Surrogate-model predictions (not calculations).

Calculations on Sr₄H₆Mn₂O₆ [P2₁/c] with ML-DFT-HSE06 yield an αe of 11 Å³ per formula unit.
With ML-DFT-HSE06, we obtain for PdGeSe₄ [C2/m] an αe of 26 Å³ per formula unit.